Er5Si3 on AlN(10-10) by ML-r2SCAN with HSE06 band edges (remark: this method failed a lab check; 4f levels left out) → Schottky barrier height for electrons 2.32 eV
rhombohedral Zn₃Pd₄Y (R3̄m, no. 166) by ML-r2SCAN meta-GGA → formation energy from the elements -0.64 eV per atom
Li/6H-SiC(0001̄) Schottky contact by ML-r2SCAN with HSE06 band edges (remark: this method failed a lab check) → Schottky barrier height for electrons 2.11 eV
monolayer antimonene on Ca2N by ML-r2SCAN+rVV10 → unrelaxed W_sep 1.77 J/m^2
Sn(100) on WO3(001) (monoclinic tungsten trioxide structure) by ML-r2SCAN+rVV10 (remark: this method failed a lab check) → work of separation 0.57 J/m^2
NaAgCdBr4 (Imma), Ag migration by the interstitial mechanism, charge: 1, path: the easiest by ML-HSE06 on a learned potential's paths → migration energy barrier 0.04 eV
cubic scandium (Sc) (Im3̄m, no. 229), dilute-limit Ga incorporation by ML-r2SCAN meta-GGA → heat of solution ΔH_sol from the pure element -1.24 eV
tetragonal Pd₃In₂(001) slab (I4/mmm, no. 139) by ML-RPBE → RPBE ΔE_ads(*Cl) -0.68 eV
FrNa3Cl4 (Cmcm) by ML-r2SCAN meta-GGA → effective mass (holes) 2.98 m0
F-43m CdS(110) on Pnma ThSe2(100) by ML-r2SCAN+rVV10 (remark: this method failed a lab check) → work of separation 0.58 J/m^2
Pm-3m ScRh3(100) on R-3m NaErS2(10-14) by ML-r2SCAN+rVV10 (remark: this method failed a lab check) → work of separation 1.85 J/m^2
triclinic PbBa₂O₃ (P1̄, no. 2) by ML-r2SCAN meta-GGA → estimated energy band gap 2.77 eV
tetragonal RuTi₂Mg₂(103) slab (I4/mmm, no. 139) by an ML model of the study of adsorption in HSE06+D4 (starting from r2SCAN's structures) → HSE06+D4 adsorption energy of fluorine -2.73 eV
Si₃N₄(112̄0) [P6₃/m]/Li₂O(111) [Fm3̄m] by ML-r2SCAN+rVV10 with HSE06 band edges → Ev(Si₃N₄) - Ev(Li₂O) 0.79 eV
orthorhombic ZnHoSi (Pnma, no. 62) by ML-r2SCAN meta-GGA → bulk modulus 95 GPa
Mo4GeSi4C (P63/mmc), (0001) surface by ML-r2SCAN meta-GGA → surface energy 1.92 J/m^2
AuRh6Ru5 (Immm) by ML-r2SCAN meta-GGA → Drude plasma frequency 5.05 eV
tetragonal Ru₅Zr₄Sc (P4/mmm, no. 123) by ML-r2SCAN meta-GGA → bulk modulus 185 GPa
NaCuUTe3 (Cmcm), interstitial Cu by ML-HSE06 hybrid DFT (remark: further charges may be stable) → (+/0) charge transition level above the VBM 1.16 eV
monoclinic Ba₂MgH₆P₄O₁₆ (P2₁/c, no. 14) by ML-r2SCAN+U → conduction-band effective mass 0.49 m0
Zn₀.₄₃₇₅Mg₀.₅₆₂₅S₀.₆₈₇₅Te₀.₃₁₂₅/CdS interface, (001) orientation, at the in-plane lattice constant of GaAs by ML-HSE06+SOC (remark: this method failed a lab check) → Ec(CdS) - Ec(Zn₀.₄₃₇₅Mg₀.₅₆₂₅S₀.₆₈₇₅Te₀.₃₁₂₅) -1.19 eV
cubic Co₅Ga₃Al₂Ti₃As₂ (Fm3̄m, no. 225) by ML-r2SCAN meta-GGA → Drude plasma frequency 1.62 eV
Cs2UI5Br (Cm) by ML-r2SCAN+U → conduction-band effective mass 13.0 m0
triclinic GaInZn₃O₆ (P1̄, no. 2), evaluated at temperature T = 300 K by ML-r2SCAN meta-GGA → lattice thermal conductivity κl in the absence of isotopic disorder 17.2 W m⁻¹ K⁻¹
Nd3AgSiSe7 (P63) by ML-r2SCAN+rVV10 → conduction-band effective mass 0.77 m0
I4/mcm TiSb2(101) on P42/mnm MgF2(110) by ML-r2SCAN+rVV10 (remark: this method failed a lab check) → work of separation 0.53 J/m^2
triclinic Cs₂B₄O₅(OH)₄·H₂O (P1̄, no. 2) by ML-r2SCAN meta-GGA → shear modulus of elasticity 10.0 GPa
SiO₂ with a Co₃Al overlayer by ML-r2SCAN meta-GGA (remark: a learned potential made the glass) → rigid work of separation 0.89 J/m^2
orthorhombic CuPd₃Sr₄ (Pmm2, no. 25) by ML-r2SCAN meta-GGA → bulk modulus 38.8 GPa
Lu(101̄0) [P6₃/mmc]/ZnS(110) [F4̄3m] stack, fit 2 by ML-r2SCAN+rVV10 (remark: this method failed a lab check) → work of separation 2.28 J/m^2
monoclinic YBaF₅ (C2/c, no. 15) by ML-r2SCAN meta-GGA → shear modulus of elasticity 32.0 GPa
trigonal MnHg₂F₆ (P3̄, no. 147) by ML-HSE06 hybrid DFT → ε∞ 3.10